Estimates, from a fitted model

# ML-estimated fusion temperature [kelvins]; ML-estimated θ_D [K]; ML-estimated bulk modulus [GPa]; ML-estimated energy of formation [eV/atom]
InVSe2: 1176 205 47.0 -0.67
Ti1.93Mn1.07: 1597 433 132 -0.15
LaK3I6: 825 116 11.2 -1.69
TlBP2Se6: 737 146 20.3 -0.26
Mg6Pr: 970 333 39.9 -0.09
Ca2TbSeN3: 1626 359 82 -1.41
HSNO: 322 245 13.3 -0.20
LaO: 2674 357 129 -3.13
AlF (space group P213, No. 198): 929 490 56 -2.54
CdBi4S7: 1087 199 46.4 -0.39
OIn: 1596 274 93 -1.59
NRh: 1704 457 285 0.08
LiAsO2: 817 340 33.7 -1.82
Zn2Ge: 789 321 71 -0.04
NH4HBr2: 443 213 13.5 -0.55
Tl2Sn(SbS3)2: 799 175 24.7 -0.40